B0.43Si0.35Al0.12Li0.1O1.575 glass | ML-r²SCAN with HSE06's shift (remark: a learned potential made the glass; this method failed a lab check) | estimated optical band gap E_g from the Tauc plot: 7.55 eV
crystalline Ni3Rh on amorphous ZrO2 with 7 O/nm² between them | ML-r²SCAN (remark: a learned potential made the glass; this method failed a lab check) | WF_eff: 5.67 eV
Mo-terminated MoB2(0001)–Os(0001) interface | ML-r²SCAN+rVV10 (remark: this method failed a lab check) | separation work: 5.97 J m⁻²
Sb2O3(WO4)2 (#155) | ML-r²SCAN+rVV10 | shear modulus μ: 34.4 GPa
Na3SiSe3 (P21212) | ML-DD-RSH-CAM with spin-orbit coupling | estimated energy gap: 4.18 eV
(-314)-oriented Au2HfS3 surface (#1) | ML-r²SCAN+rVV10 | γ_surf: 0.54 J m⁻²
(110)-oriented Nb3Co5 surface (#65) | ML-r²SCAN | electron work function: 4.19 eV
MgAl4S7 (#216) | ML-HSE06+D3 | static dielectric constant κ: 8.8